* Zr₂Ag/4H-SiC(0001̄) interface: ML-r2SCAN interfacial energy 1.0 J/m^2
* GeSe₂ (I4/mcm), bismuth replacing selenium (Bi(Se)): ML-HSE06 (remark: further charges may be stable) (1−/0) defect level above the top of the valence band 1.0 eV
* In₀.₇₅Al₀.₂₅As₀.₇₅Sb₀.₂₅/Al₀.₆₈₇₅Ga₀.₃₁₂₅As₀.₃₁₂₅Sb₀.₆₈₇₅ on a (001) In₀.₇₅Al₀.₂₅As substrate: ML-HSE06 + SOC (remark: this method failed a lab check) CBO (second layer relative to the first layer) 0.9 eV
* amorphous boron tellurium tungsten oxide (Te/(B+Te+W) = 0.2, W/(B+Te+W) = 0.07): ML-r²SCAN+rVV10 (remark: a learned potential made the glass) material density 3.4 g/cm^3
* Rb₃CuC₄O₈ (P1̄): ML-HSE06 electronic dielectric constant 2.3
* amorphous Si–As–Se (17 at.% Si, 22 at.% As and 61 at.% Se): ML-HSE06 (remark: a learned potential made the glass) predicted gap without tail states 2.6 eV
* AcBiSnO₆ (P3̄1c): ML-HSE06 predicted bandgap 3.3 eV
* N₂MnIn₃ (Pmm2): ML-r2SCAN compression modulus 77 GPa
* Nb₃Mo₂C (P4₁32): ML-r2SCAN intrinsic resistivity at 300 K 74 μΩ cm
* Ni(001) on Mo2C(111) (ζ-Fe2N structure): ML-r²SCAN+rVV10 (remark: this method failed a lab check) work of separation 4.1 J/m^2
* single-layer MoSe₂ supported on Cd(101̄0): ML-r²SCAN+rVV10 with HSE06 band edges (remark: this method failed a lab check) n-type Schottky barrier height 0.5 eV
* IrGe(0 1 1) surface (Pnma): ML-RPBE ΔE_H (RPBE) -0.4 eV
* HfTaTiB₂ (P4₂/mnm): ML-r2SCAN compression modulus 205 GPa
* single-layer WSi₂N₄ supported on Zn(101̄0): ML-r²SCAN+rVV10 unrelaxed work of separation W_sep 0.3 J/m^2
* SnS₂ (P6₃mc), lithium at an interstitial site (Liᵢ), under the most favorable growth conditions for the defect: ML-r²SCAN+rVV10 with HSE06 band edges (remark: further charges may be stable) defect formation energy with E_F halfway between the VBM and CBM -0.5 eV
* amorphous InPrO₃/GaN interface: ML-r²SCAN with hybrid band edges (remark: a learned potential made the glass; this method failed a lab check; 4f levels left out) conduction-band offset ΔE_c (insulator minus the semiconductor) -0.3 eV
* CaMgMn (P63/mmc), (10-14) surface: ML-PBEsol surface energy γ 0.7 J/m^2
* amorphous tin gallium zinc oxide (Ga/(Sn+Ga+Zn) = 0.09, Zn/(Sn+Ga+Zn) = 0.05): ML-r²SCAN+rVV10 (remark: a learned potential made the glass) material density 6.5 g/cm^3
* CrW₃O₁₂ (Pca2₁): ML-r2SCAN shear modulus of elasticity 42 GPa
* Ta₇Mn₂Ga₃(1 0 1) surface (P4₂/mmc): ML-r2SCAN surface energy γ 2.3 J/m^2
* Sr₄SiAs₄ (P4₂/nmc), sulfur replacing arsenic (S(As)), under the most favorable growth conditions for the defect: ML-r²SCAN+rVV10 with HSE06 band edges (remark: further charges may be stable) defect formation energy with E_F halfway between the VBM and CBM 0.6 eV
* amorphous silicon scandium oxide (Sc/(Si+Sc) = 0.16): an ML model of a learned potential mass density ρ_m 2.3 g/cm^3
* Er₃Ni₂Ga₄(101̄1) surface (P6̄): ML-r2SCAN surface energy γ 1.5 J/m^2
* SrTeO₃ (P2₁/m): ML-r2SCAN r2SCAN-calculated ε_inf 3.7
* P6/mmm YGa₂(0001) on C2/m Lu₂Si₂O₇(110): ML-r²SCAN+rVV10 with HSE06 band edges (remark: this method failed a lab check) n-type Schottky barrier height 1.2 eV
* InAlP (37.5% In)/GaSb on a (001) GaSb substrate: ML-HSE06 + SOC (remark: this method failed a lab check) CBO (second layer relative to the first layer) 0.3 eV
* Ni(111) on top of ThH2-structured Pt₂Si(100): ML-r²SCAN+rVV10 (remark: this method failed a lab check) work of separation 3.7 J/m^2
* P-3m1 MgBr2(0001) on P42/nmc HfO2(100): ML-r²SCAN+rVV10 with HSE06 band edges VBO (film relative to the substrate) -1.1 eV
* FrPN₂ (C2/c): ML-r2SCAN m_h* 2.2 m_e
* GeMoO₄ (I4₁/amd): ML-r2SCAN r2SCAN-calculated ε_inf 5.7
* Ba₉Y₂S₁₂(0 1 0) surface (P2₁), from the bulk band edges: ML-HSE06 E_vac − E_VBM 4.9 eV
* amorphous Ni–Ga–Se (18 at.% Ni, 13 at.% Ga and 69 at.% Se): ML-r²SCAN+D3 (remark: a learned potential made the glass) energy of formation -0.4 eV/atom